Values estimated by a neural network for real and hypothetical materials (not calculations).

According to ML-r²SCAN, TiTaWIr (F$\bar{4}$3m) has a plasma frequency ω$_p$ of 3.0 eV.
According to ML-r²SCAN, Ti3Mn22Al2V3 (Imm2) has a plasma frequency ω$_p$ of 1.4 eV.
At the ML-r²SCAN level, BaAl8Rh2 (C2/m) shows a plasma frequency ω$_p$ of 4.0 eV.
At the ML-r²SCAN+rVV10 level, SbMn2Te3 (R3m) shows a plasma frequency ω$_p$ of 1.4 eV.
According to ML-r²SCAN, CaRh$_2$Ge$_2$ (P4/nmm) has a plasma frequency ω$_p$ of 4.0 eV.
According to ML-r²SCAN, ordered HoZrAl$_{0.5}$In$_{0.5}$Ni (I$\bar{4}$) has a plasma frequency ω$_p$ of 1.8 eV.
At the ML-r²SCAN level, ZrSb$_9$In$_2$ (P4/mmm) shows a plasma frequency ω$_p$ of 4.3 eV.
According to ML-r²SCAN, LaRhInGa$_4$ (Pmn2$_1$) has a plasma frequency ω$_p$ of 3.9 eV.
At the ML-r²SCAN+rVV10 level, La$_6$Bi$_2$ON (Fm$\bar{3}$m) shows a plasma frequency ω$_p$ of 4.4 eV.
At the ML-r²SCAN level, K$_3$Nb$_6$O$_{16}$ (C2/m) shows a plasma frequency ω$_p$ of 1.1 eV.
According to ML-r²SCAN, La$_2$Zr$_7$PtSeS$_{12}$ (Imm2) has a plasma frequency ω$_p$ of 1.6 eV.
At the ML-r²SCAN level, Ni$_6$B (Fddd) shows a plasma frequency ω$_p$ of 3.8 eV.
At the ML-r²SCAN level, RuCuSi (P4/nmm) shows a plasma frequency ω$_p$ of 4.9 eV.
At the ML-r²SCAN level, Cr2Rh9Pd (I-43d) shows a plasma frequency ω$_p$ of 5.0 eV.
At the ML-r²SCAN level, TiRuAs (P$\bar{6}$2m) shows a plasma frequency ω$_p$ of 2.5 eV.
At the ML-r²SCAN level, AlMgCo$_4$ (F$\bar{4}$3m) shows a plasma frequency ω$_p$ of 5.7 eV.